## K5TlLa4Se2S8 in R-3m, rhombohedral
ML-G0W0 with spin-orbit coupling results
predicted band gap: 2.00 eV